VO2 [P42/mnm], (100) surface / ML-DFT (r2SCAN) / adsorption energy of F by r2SCAN: -0.2 eV
Sc2Al2In2O9(21-30) surface [P6_3mc] / ML-RPBE / adsorption energy of H by RPBE: 0.0 eV
La4SbP2(010) surface [Cmcm] / an ML model of the study of adsorption in HSE06 (starting from r2SCAN's structures) / adsorption energy of CH3 by HSE06: 0.0 eV
HfTaMoAu(001) surface [C2/m] / ML-DFT (r2SCAN) / adsorption energy of F by r2SCAN: -0.6 eV
BiCuO3(100) surface [Fd-3m] / ML-RPBE / adsorption energy of N by RPBE: 2.2 eV
La3Mn4Cu3Ag3P4Se3(100) surface [P4mm] / ML-RPBE / adsorption energy of O by RPBE: -0.8 eV
Ir13P2(1-10) surface [P-1] / ML-DFT (r2SCAN) / adsorption energy of N by r2SCAN: -0.7 eV
La2Pd6Fe(110) surface [Fm-3m] / an ML model of the study of adsorption in HSE06+D4 (starting from r2SCAN's structures) / adsorption energy of O by HSE06+D4: -0.9 eV